Estimates, from a fitted model

For each compound: ML-estimated volume per atom [Å³ per atom]; ML-estimated enthalpy of formation ΔH_f [eV/atom]
Na3O4U is 13.3 -2.67
HfO6ThZr is 13.0 -3.92
Cs3P2PuS8 is 30 -1.29
ThSn is 30 -0.70
Cu2Np is 17.2 -0.08
ThRu is 22 -0.51
O8SSr2U is 15.1 -2.93
SrCu0.85U0.15 is 31 -0.06
Sr6Na2Np is 48 0.02
Co2Nd3O10Pa is 12.9 -3.07
Th2SN2 is 19.1 -2.27
Ni3U is 14.0 -0.29
F5O4RbU2 is 17.0 -3.36
CrPTh [P-62m, hexagonal] is 19.0 -1.02
C5N5O2Rb3Se5U is 25 -0.55
F5Rb3S2U is 22 -2.89
Th5Tl3 is 30 -0.31
NiO4U is 12.1 -2.61
As2Se3Tb4U is 25 -1.81
Pt3Th is 18.4 -1.05
Co2UZn3 [P6/mmm, hexagonal] is 15.1 -0.22
Na2O8Pu2U is 14.1 -3.09
Ni2Th3 is 24 -0.39
Mo2N2O17U2 is 16.1 -1.94